compound & space group & method & result \\
\hline
bismuth oxyiodate & Pca2$_1$, No. 29 & ML-r²SCAN+rVV10 & shear elastic modulus 35.7 GPa \\
cubic ZnS(100) on cubic Cu$_3$TaSe$_4$(100) & - & ML-r²SCAN+rVV10 with HSE06 band edges & valence band offset E$_v$(ZnS) − E$_v$(Cu$_3$TaSe$_4$) 0.17 eV \\